Estimated by a model fitted to DFT

compound & symmetry & system & method & remark & result \\
\hline
fluorite calcium fluoride & - & complex of a Ga atom occupying a Ca lattice site and a Nb atom occupying a Ca lattice site (Ga$_{Ca}$–Nb$_{Ca}$) & ML-DFT-HSE06 & - & complex binding energy (positive if bound) for neutral pair from neutral constituents 1.39 eV \\
HfZrO$_4$ (HZO) & No. 7 & complex of a Be atom occupying a Hf lattice site and a Zr-site vacancy (Be$_{Hf}$–V$_{Zr}$), an ordered alloy & ML-estimated DFT-HSE06 & shallow levels aren't counted & (-1/-2) charge transition level below the CBM 3.93 eV \\
o-hafnium oxide & No. 29 & complex of a Ti atom occupying a Hf lattice site and a H interstitial (Ti$_{Hf}$–H$_{i}$) & ML-estimated DFT-HSE06 & shallow levels aren't counted & (+1/0) charge transition level above the VBM 3.44 eV \\
zinc blende cadmium telluride & No. 216 & complex of an As atom occupying a Te lattice site and a S atom occupying a Te lattice site (As$_{Te}$–S$_{Te}$) & estimated DFT-HSE06 & shallow levels aren't counted & (+1/-1) charge transition level above the VBM 0.27 eV \\
h-boron nitride & - & complex of a Cl atom occupying a N lattice site and a C interstitial (Cl$_{N}$–C$_{i}$) & ML-DFT-HSE06 & - & complex binding energy (positive if bound) for Cl$_{N}^{••}$ + C$_{i}^{×}$ → (Cl$_{N}$-C$_{i}$)$^{••}$ 0.93 eV \\
zinc blende gallium arsenide & - & complex of a Fe atom occupying a Ga lattice site and an In atom occupying a Ga lattice site (Fe$_{Ga}$–In$_{Ga}$) & ML-DFT-HSE06 & - & complex binding energy (positive if bound) for Fe$_{Ga}^{×}$ + In$_{Ga}^{×}$ → (Fe$_{Ga}$-In$_{Ga}$)$^{×}$ 0.04 eV \\
sapphire (alumina) & - & complex of an I atom occupying an O lattice site and an O-site vacancy (I$_{O}$–V$_{O}$) & ML-estimated DFT-HSE06 & - & complex binding energy (positive if bound) for I$_{O}$′ + V$_{O}$′ → (I$_{O}$-V$_{O}$)′′ 2.35 eV \\
B3 aluminum arsenide & - & complex of a Zr atom occupying an Al lattice site and a Fe interstitial (Zr$_{Al}$–Fe$_{i}$) & estimated DFT-HSE06 & - & complex binding energy (positive if bound) for Zr$_{Al}^{•}$ + Fe$_{i}^{•}$ → (Zr$_{Al}$-Fe$_{i}$)$^{••}$ -0.15 eV \\
ZrO2 & P42/nmc & Ta migration by the interstitial mechanism, tetragonal, charge +5 & estimated DFT-r2SCAN & - & migration barrier 2.99 eV \\
zinc blende silicon carbide & - & complex of an O atom occupying a C lattice site and a Sb atom occupying a C lattice site (O$_{C}$–Sb$_{C}$) & ML-DFT-HSE06 & shallow levels aren't counted & (+3/+1) charge transition level above the VBM 1.11 eV \\
C (carbon) & No. 227 & complex of a substitutional Cd dopant and a substitutional Si dopant (Cd$_{C}$–Si$_{C}$) & ML-predicted DFT-HSE06 & - & complex binding energy (positive if bound) for Cd$_{C}$′ + Si$_{C}^{×}$ → (Cd$_{C}$-Si$_{C}$)′ -0.22 eV \\
α-quartz SiO2 & P3221 & interstitial Li next to interstitial Na & estimated DFT-HSE06 & shallow levels aren't counted & (+2/0) charge transition level above the VBM 5.12 eV \\